Estimates for ideal, clean interfaces

[ML-r2SCAN+rVV10] NdSe(100)/Ti5Al2C3(0001) stack: work of separation = 2.05 J/m²
[ML-r2SCAN+rVV10] Y5Ge3(0001)/Ti3SiC2(0001) stack: work of separation = 3.33 J/m²